Predictions of a model fitted to DFT for known or invented materials:

Within ML-r2SCAN meta-GGA, O7 Yb2 Zr2 (#227) (at 300 kelvin) is found to have a heat-carrier mean free path (median) of 23.2 nm.
Ba1 Ca2 F12 Si1 Tl2 (#156) (at 300 kelvin) was studied in ML-r2SCAN meta-GGA, where its anharmonic linewidth/frequency (heat-capacity-weighted, %) equals 7.87.
As6 La3 S4 Te2 Th9 (#156) was studied in ML-r2SCAN meta-GGA, where its E_coh with spin-orbit coupling equals 5.74 eV per atom.
Ce1 Cs1 F6 Tl1 (#149) was studied in ML-r2SCAN meta-GGA, where its Debye temperature from the mean phonon frequency equals 331 K.
Within ML-r²SCAN with HSE06 band edges, Eu on Bi's site in Bi3SbO7 (P-1) (in the growth that favours it most) (remark: further charges may be stable) is found to have an E_f(q = 0, E_F = E_VBM) of 0.53 eV.
Gd2 H2 Rb1 S2 (#194) was studied in ML-r2SCAN meta-GGA, where its mass per unit volume equals 5.41 g cm⁻³.
MgAu2F8 (P21/c) was studied in ML-r²SCAN + spin-orbit coupling, where its coefficient α of the linear-in-k spin splitting in the conduction band equals 0.0000 eV Å.
Within ML-r²SCAN+rVV10 shifted to the HSE06 gap, C14H30N2O14 (#2) is found to have a long-wavelength index of refraction of 1.574.
Within ML-r²SCAN+U and HSE06, Hf1 Lu4 O14 Zr3 (#227) is found to have an intensity of the strongest IR band of 8296 km/mol.
Within ML-r²SCAN+rVV10, As3 Co6 Fe6 Mg1 P4 (#127) is found to have a mass per unit volume of 7.51 g cm⁻³.
Al2 Cu2 Rh1 (#65) was studied in ML-r2SCAN meta-GGA, where its absorption cross section per unit volume of a small sphere in water from 700 to 1350 nm equals 5.45 μm²/μm³.
Li3MgBi2Au3Se7 (P-1) (at 300 K) was studied in ML-r2SCAN meta-GGA, where its lattice contribution to the thermal diffusivity equals 0.44 mm²/s.
Within ML-r²SCAN+rVV10 shifted to the HSE06 gap, C8H14Cl3PS (#2) is found to have an energy at which direct absorption first reaches 10 per micrometre of 4.83 eV.
Within ML-r2SCAN meta-GGA, Ag2 La2 Mo1 (#38) is found to have an average interband dielectric loss factor ε″ over the 800–2500 nm band of 43.8.
Li2PbTa2O7 (P1) was studied in ML-r2SCAN meta-GGA, where its birefringence magnitude equals 0.058.
Au3 La8 Mg1 Pd1 V3 (#38) was studied in ML-r2SCAN meta-GGA, where its B/G equals 2.83.